# Learned estimates of DFT results (not first-principles results)

| crystal | symmetry | system | theory | remark | result |
|---|---|---|---|---|---|
| Ti5NiSb2 | I4/mcm | - | ML-r²SCAN | - | bulk modulus K 126 GPa |
| Cr(110)/MgF2(100) (rutile type) interface | - | - | ML-r2SCAN+rVV10 with HSE06 band edges | - | n-type barrier height 2.8 eV |
| Mg2AlTaN4 | P2/m | - | ML-r²SCAN | without LO-TO splitting | ω_max(Γ) 756 cm⁻¹ |
| tetragonal Ca2ZnN2(001) with a rhombohedral Ga2O3(01-12) overlayer | - | - | ML-r2SCAN+rVV10 with HSE06 band edges | - | E_v(film) - E_v(substrate) -2.7 eV |
| monolayer antimonene on Bi(0001) | - | - | ML-r2SCAN+rVV10 | - | unrelaxed interfacial cleavage energy 0.3 J m⁻² |
| Si19.5Lu8.6W5O66.9 glass | - | - | ML-r2SCAN with HSE06's shift | a learned potential made the glass; this method failed a lab check | estimated band gap energy by the Tauc method 4.6 eV |
| ZrO2 | I41/amd | (100) surface | ML-r²SCAN | - | surface energy 1.0 J m⁻² |
| Al5V2Fe2Co | P4/m | - | ML-r²SCAN | - | formation energy -0.3 eV atom⁻¹ |
| U4N3(01-18) slab | R-3m | - | ML-r²SCAN | - | surface energy 1.5 J m⁻² |
| RbKSeO3 | P-3m1 | - | ML-r²SCAN | - | average lattice thermal conductivity κ_L at 300 K without isotope scattering (Boltzmann transport equation, r2SCAN) 1.0 W m-1 K-1 |
| potassium niobate | R3c | - | ML-r²SCAN | - | high-frequency dielectric constant ε_∞ 4.7 |
| InAs/AlAs1−xSbx (x = 0.75) heterojunction, coherently strained to (110)-oriented In0.375Al0.625As | - | - | ML-HSE06+SOC | this method failed a lab check | E_v(first layer) - E_v(second layer) -0.1 eV |